# Machine-learning estimates for materials that may not exist (not calculations)

NbPd<sub>4</sub>Zn<sub>3</sub> (I4/mmm) was studied in ML-r2SCAN, where its plasma frequency along the direction where it is lowest equals 2.37 eV.
In<sub>7</sub>Pd<sub>4</sub>Sr<sub>3</sub> (C2/m) was studied in ML-r2SCAN, where its plasma frequency along the direction where it is lowest equals 2.90 eV.
LaTl2PtSn (I4mm) was studied in ML-r2SCAN, where its plasma frequency along the direction where it is lowest equals 3.15 eV.
Within ML-r2SCAN, Al5Fe2Ni6Ag5 (P1) is found to have a plasma frequency along the direction where it is lowest of 3.06 eV.
Ba<sub>2</sub>CaKS<sub>4</sub> (P2/m) was studied in ML-r2SCAN+rVV10, where its plasma frequency along the direction where it is lowest equals 1.14 eV.
Au<sub>2</sub>RhY<sub>6</sub> (P-62m) was studied in ML-r2SCAN, where its plasma frequency along the direction where it is lowest equals 1.63 eV.
BaLa<sub>3</sub>Sb<sub>2</sub>Y<sub>3</sub>Zn (P-31m) was studied in ML-r2SCAN+rVV10, where its plasma frequency along the direction where it is lowest equals 1.75 eV.
Within ML-r2SCAN+rVV10, Bi<sub>6</sub>GdPdPt (P4/nmm) is found to have a plasma frequency along the direction where it is lowest of 3.23 eV.
Within ML-r2SCAN, AlBaPtSn<sub>2</sub> (I4mm) is found to have a plasma frequency along the direction where it is lowest of 3.81 eV.
NiPt<sub>3</sub>Y<sub>2</sub> (Fmmm) was studied in ML-r2SCAN, where its plasma frequency along the direction where it is lowest equals 2.44 eV.
Within ML-r2SCAN, ZnSbTe10Os12 (P-6m2) is found to have a plasma frequency along the direction where it is lowest of 1.35 eV.
In<sub>2</sub>Si<sub>2</sub>Tb (I4/mmm) was studied in ML-r2SCAN, where its plasma frequency along the direction where it is lowest equals 4.30 eV.
Within ML-r2SCAN, Ca<sub>11</sub>Ga<sub>24</sub>Pd<sub>6</sub>Sn (Pnma) is found to have a plasma frequency along the direction where it is lowest of 1.44 eV.
Within ML-r2SCAN, CCoInLa<sub>2</sub> (P4/mmm) is found to have a plasma frequency along the direction where it is lowest of 2.64 eV.
B<sub>2</sub>MnRu<sub>5</sub>Sc<sub>2</sub> (Cm) was studied in ML-r2SCAN, where its plasma frequency along the direction where it is lowest equals 2.02 eV.
Within ML-r2SCAN, Ba6Pd3Ni (I4/mmm) is found to have a plasma frequency along the direction where it is lowest of 1.84 eV.